crystal & space group & method & C11 [GPa] \\
\hline
IrCoNiRu & Pmmm, No. 47 & ML-r2SCAN meta-GGA & 381 \\
Mg2OS & I-42d, No. 122 & ML-r²SCAN+rVV10 & 108 \\
Cu3VO3 & C2/m & ML-r²SCAN+U & 195 \\
Zn5C8 & C2/m, No. 12 & ML-r2SCAN meta-GGA & 254 \\